Approximate values from a learned model for known or invented materials

ML zirconium nitride chloride supported on Cu3Au(111) | ML-r²SCAN+rVV10 | unrelaxed work of separation 0.3 J/m²